Formula	Space group	Functional	Resistivity–mean free path product (ρλ) [×10⁻¹⁶ Ω m²]
Tb₅Zn₂Sb	I4/mcm, #140	ML-r2SCAN	35.5
Dy₂Cu₃In	P-3m1, #164	ML-r2SCAN	19.9
Zr3ScAl6Ni6Pd4	R3	ML-r2SCAN	22.3
Rb2Cu3CaF12	R-3m	ML-r2SCAN	76
Mg₁₅Zn	P-6m2, #187	ML-r2SCAN	13.1
Au₆GaGe	P4/mmm, #123	ML-r2SCAN	12.1
NbMgAg₃	C2/c, #15	ML-r2SCAN	15.0
ZrRu2Mg	I-4m2	ML-r2SCAN	14.3
Tm₂RuCd₂	I4/mmm, #139	ML-r2SCAN	15.6
ZrCrSn	Pnma, #62	ML-r2SCAN	29.0
Hf₂ZrNi₃InAs₄	Pm, #6	ML-r2SCAN	36.7
Ca2NiPt4Ga3	P-4m2	ML-r2SCAN	19.9
NbCo₂B₃	Pnma, #62	ML-r2SCAN	22.7
TiPd₇As₂	I4/mmm, #139	ML-r2SCAN	19.6
Ti₆WCu₅	Immm, #71	ML-r2SCAN	16.6
BaCaN	P3m1	ML-r2SCAN+rVV10	36.0
Sc₈CP₃Se₄	R-3m, #166	ML-r2SCAN	20.0
Sc₁₂In₃Cu₁₄Ag₆Bi	Cmmm, #65	ML-r2SCAN	20.6
Y₂W	P-3m1, #164	ML-r2SCAN	23.0
Pt2Sr	Pmma	ML-r2SCAN	21.5
Sc₂LaSi₄Ga	Pnma, #62	ML-r2SCAN	28.9
Zn₂PdPt₃Al₄	P-4m2, #115	ML-r2SCAN	11.8
Ca₄Pr₂Bi₃O₂	I4/mmm, #139	ML-r2SCAN+rVV10	46.8
Sc₄CoRh	P31m, #157	ML-r2SCAN	32.2